Sr2Ta3O9 (Cc) was studied in ML-r2SCAN+U+rVV10, where its bulk modulus B equals 170 GPa. F on O's site in LuIrO2Se (Cmc21) was studied in ML-HSE06 (remark: further charges may be stable), where its (+/0) donor level above the valence band equals 1.3 eV. Within ML-r2SCAN+rVV10 with HSE06 band edges, the orthorhombic InGaN2 (010) [wurtzite (10-10)]/orthorhombic Te2SO7 (010) heterojunction is found to have a VBO (InGaN2 relative to Te2SO7) of 3.1 eV. Within an ML model of a dielectric-dependent hybrid + spin-orbit coupling, the PbHfO3/SrHfO3 heterojunction, strained to BaSnO3 (001) (remark: this method failed a lab check) is found to have a VBO (PbHfO3 relative to SrHfO3) of 1.2 eV. Within ML-r2SCAN with HSE06 band edges, interstitial O in RbNaMoO4 (Cc) (remark: further charges may be stable) is found to have a (+/0) donor level above the valence band of 1.0 eV. Within ML-HSE06, the (001) Ba6Zr5Ag4S18 surface (P1) (from the bulk band edges) is found to have an ionisation energy of 5.3 eV. YAgInCu (Pmmm) was studied in ML-r2SCAN, where its G-modulus equals 35 GPa. YB-terminated YB2 (11−21) with an Al (001) overlayer was studied in ML-r2SCAN+rVV10 (remark: this method failed a lab check), where its work of separation equals 2.4 J/m^2. Within ML-r2SCAN, CrGaO3 (P6_3cm) is found to have a G-modulus of 99 GPa. the Al0.75Ga0.25As0.6875Sb0.3125/In0.3125Al0.6875As0.3125P0.6875 heterojunction, strained to GaAs (001) was studied in ML-HSE06 + spin-orbit coupling (remark: this method failed a lab check), where its VBO (Al0.75Ga0.25As0.6875Sb0.3125 relative to In0.3125Al0.6875As0.3125P0.6875) equals 0.8 eV. Within ML-r2SCAN+rVV10, CsSe4S5 (Fmmm) is found to have a bulk modulus B of 13 GPa. Within ML-r2SCAN+rVV10, Pnma SrSnO3(010) on R-3m HgIn(11-20) (remark: this method failed a lab check) is found to have a work of separation of 1.2 J/m^2. Within ML-r2SCAN+rVV10, cubic ThGe (100) on cubic Ge (110) (remark: this method failed a lab check) is found to have a work of separation of 1.6 J/m^2. A vacant Sb site in Sb2O5 (C2/c) was studied in ML-r2SCAN with HSE06 band edges (remark: further charges may be stable), where its (0/-) acceptor level above the valence band equals 1.9 eV. Within ML-RPBE, the (104) surface of Hf3Fe5SbPt8 (P4/mmm) is found to have a CO adsorption energy (RPBE) of -1.3 eV. Within ML-r2SCAN with HSE06's shift, a-Hf0.39Ti0.29Sr0.2Ta0.12O1.86 (remark: a learned potential made the glass; this method failed a lab check) is found to have a predicted E_g (Tauc) of 4.5 eV. Within ML-r2SCAN, Cr and Si on each other's sites in NbCrSi2 (Pbam) (charge: 0) is found to have a swap energy ΔE_swap for two nearby atoms of 2.0 eV. MgO (110) with an Y (0001) overlayer was studied in ML-r2SCAN+rVV10 (remark: this method failed a lab check), where its work of separation equals 2.3 J/m^2. Cd2Si2AsP3 (C2) was studied in ML-r2SCAN, where its bulk modulus B equals 79 GPa. a-Si0.96Ta0.04Ox was studied in ML-r2SCAN (remark: a learned potential made the glass), where its predicted E_gap (incl. tail states) equals 5.0 eV. Within ML-HSE06, the (120) C7H9LiO9S surface (P-1) (from the bulk band edges) is found to have an ionisation energy of 6.6 eV. a-SiCNH (atomic ratio Si:C:N:H = 85:6:7:2, mass density 2.348 g cm⁻³) was studied in ML-r2SCAN+rVV10 (remark: a learned potential made the glass), where its modulus of elasticity equals 124 GPa. Within ML-r2SCAN+rVV10, Ba2SnGeSe5 (Cmc2_1) is found to have a Drude plasma frequency of 1.7 eV. YbSn3PdPt (P4/mmm) was studied in ML-r2SCAN, where its E_form equals -0.7 eV per atom. Within ML-HSE06, the (11-1) Ca2PdVO6 surface (C2/m) (from the bulk band edges) is found to have an ionisation energy of 6.1 eV. Ca2MoH6 (Fm-3m) was studied in ML-r2SCAN, where its E_form equals -0.4 eV per atom. a-Te0.54Ge0.38In0.08 was studied in ML-r2SCAN+rVV10 (remark: a learned potential made the glass), where its formation energy E_f equals 0.0 eV per atom. a-Sn0.79Hf0.13Ga0.08Ox was studied in ML-r2SCAN+rVV10 (remark: a learned potential made the glass), where its gravimetric density equals 6.9 g/cm^3. Within ML-PBEsol+U, MnSiSe3 (C2/m) is found to have an ε_inf of 7.1. MgNiPd2Au2 (P-3m1) was studied in ML-r2SCAN, where its bulk modulus B equals 145 GPa. Within ML-r2SCAN, Ge in Ni at 800 K is found to have a free energy of grain boundary segregation of -0.4 eV. Ta3Nb42Al5FeCo3 (Cm) was studied in ML-r2SCAN, where its Drude plasma frequency equals 2.6 eV.